At the ML-r2SCAN with HSE06's shift level, amorphous Si65Nb29Zn6 oxide (remark: a learned potential made the glass; this method failed a lab check) shows a predicted E_Tauc of 4.76 eV.
According to ML-r2SCAN with HSE06's shift, a-(B2O3)0.455(GeO2)0.485(Y2O3)0.061 (remark: a learned potential made the glass; this method failed a lab check) has a predicted E_Tauc of 5.87 eV.
According to ML-r2SCAN with HSE06's shift, a-La0.84Zr0.16O0.694N0.591 (remark: a learned potential made the glass; this method failed a lab check) has a predicted E_Tauc of 2.78 eV.
According to ML-r2SCAN with HSE06's shift, a-(HfO2)0.687(SrO)0.287(Al2O3)0.026 (remark: a learned potential made the glass; this method failed a lab check) has a predicted E_Tauc of 5.54 eV.
At the ML-r2SCAN with HSE06's shift level, a-Ag3Ge65Te32 (at.%) (remark: a learned potential made the glass; this method failed a lab check) shows a predicted E_Tauc of 0.27 eV.
According to ML-r2SCAN with HSE06's shift, a-Ba16In7As27S50 (at.%) (remark: a learned potential made the glass; this method failed a lab check) has a predicted E_Tauc of 2.17 eV.
According to ML-r2SCAN with HSE06's shift, amorphous Mg30S50Te20 (remark: a learned potential made the glass; this method failed a lab check) has a predicted E_Tauc of 1.68 eV.
According to ML-r2SCAN with HSE06's shift, a-(Bi2O3)0.377(Ga2O3)0.205(TeO2)0.361(Al2O3)0.057 (remark: a learned potential made the glass; this method failed a lab check) has a predicted E_Tauc of 3.57 eV.
At the ML-r2SCAN with HSE06's shift level, amorphous Ti35La32Si23Sr10 oxide (remark: a learned potential made the glass; this method failed a lab check) shows a predicted E_Tauc of 4.58 eV.
According to ML-r2SCAN with HSE06's shift, amorphous B45Si38Ir17 oxide (remark: a learned potential made the glass; this method failed a lab check) has a predicted E_Tauc of 5.06 eV.
According to ML-r2SCAN with HSE06's shift, a-(Y2O3)0.688(P2O5)0.147(ZrO2)0.165 (remark: a learned potential made the glass; this method failed a lab check) has a predicted E_Tauc of 5.50 eV.
According to ML-r2SCAN with HSE06's shift, a-(Al2O3)0.89(B2O3)0.11 (remark: a learned potential made the glass; this method failed a lab check) has a predicted E_Tauc of 5.74 eV.
According to ML-r2SCAN with HSE06's shift, amorphous Fe79Y21 oxide (remark: a learned potential made the glass; this method failed a lab check) has a predicted E_Tauc of 3.95 eV.
According to ML-r2SCAN with HSE06's shift, a-La0.56Zr0.44O1.428N0.195 (remark: a learned potential made the glass; this method failed a lab check) has a predicted E_Tauc of 3.80 eV.
According to ML-r2SCAN with HSE06's shift, a-(SnO2)0.7(WO3)0.21(ZrO2)0.09 (remark: a learned potential made the glass; this method failed a lab check) has a predicted E_Tauc of 3.45 eV.
According to ML-r2SCAN with HSE06's shift, a-La$_{2}$O$_{3}$–Sc$_{2}$O$_{3}$–HfO$_{2}$ (41.2 mol% La$_{2}$O$_{3}$, 26.9 mol% Sc$_{2}$O$_{3}$, 31.9 mol% HfO$_{2}$) (remark: a learned potential made the glass; this method failed a lab check) has a predicted E_Tauc of 5.29 eV.
According to ML-r2SCAN with HSE06's shift, a-Ba0.6Sr0.4O0.643N0.238 (remark: a learned potential made the glass; this method failed a lab check) has a predicted E_Tauc of 2.39 eV.
According to ML-r2SCAN with HSE06's shift, amorphous Se34As66 (remark: a learned potential made the glass; this method failed a lab check) has a predicted E_Tauc of 1.20 eV.
At the ML-r2SCAN with HSE06's shift level, a-W23Se77 (at.%) (remark: a learned potential made the glass; this method failed a lab check) shows a predicted E_Tauc of 1.67 eV.
According to ML-r2SCAN with HSE06's shift, a-(Al2O3)0.307(SiO2)0.601(HfO2)0.092 (remark: a learned potential made the glass; this method failed a lab check) has a predicted E_Tauc of 6.27 eV.
At the ML-r2SCAN with HSE06's shift level, a-(GeO2)0.68(MgO)0.32 (remark: a learned potential made the glass; this method failed a lab check) shows a predicted E_Tauc of 4.16 eV.
According to ML-r2SCAN with HSE06's shift, a-Ge11Sb22S67 (at.%) (remark: a learned potential made the glass; this method failed a lab check) has a predicted E_Tauc of 2.13 eV.
According to ML-r2SCAN with HSE06's shift, amorphous Ag18Ni82 (remark: a learned potential made the glass; this method failed a lab check) has a predicted E_Tauc of 2.76 eV.
At the ML-r2SCAN with HSE06's shift level, a-In26Ge33Se41 (at.%) (remark: a learned potential made the glass; this method failed a lab check) shows a predicted E_Tauc of 0.46 eV.
According to ML-r2SCAN with HSE06's shift, a-(MgO)0.484(BaO)0.441(P2O5)0.075 (remark: a learned potential made the glass; this method failed a lab check) has a predicted E_Tauc of 4.70 eV.
According to ML-r2SCAN with HSE06's shift, a-(HfO2)0.503(Al2O3)0.227(SiO2)0.27 (remark: a learned potential made the glass; this method failed a lab check) has a predicted E_Tauc of 5.89 eV.
At the ML-r2SCAN with HSE06's shift level, a-(TeO2)0.69(TiO2)0.31 (remark: a learned potential made the glass; this method failed a lab check) shows a predicted E_Tauc of 3.55 eV.
At the ML-r2SCAN with HSE06's shift level, a-(ZrO2)0.726(Ta2O5)0.191(Al2O3)0.083 (remark: a learned potential made the glass; this method failed a lab check) shows a predicted E_Tauc of 4.91 eV.
At the ML-r2SCAN with HSE06's shift level, a-Se59S41 (at.%) (remark: a learned potential made the glass; this method failed a lab check) shows a predicted E_Tauc of 1.78 eV.
According to ML-r2SCAN with HSE06's shift, a-(SiO2)0.639(La2O3)0.183(CaO)0.178 (remark: a learned potential made the glass; this method failed a lab check) has a predicted E_Tauc of 6.41 eV.
At the ML-r2SCAN with HSE06's shift level, amorphous Y40Ge39Ta21 oxide (remark: a learned potential made the glass; this method failed a lab check) shows a predicted E_Tauc of 5.08 eV.
At the ML-r2SCAN with HSE06's shift level, amorphous Al69Zr28Mo3 oxide (remark: a learned potential made the glass; this method failed a lab check) shows a predicted E_Tauc of 4.61 eV.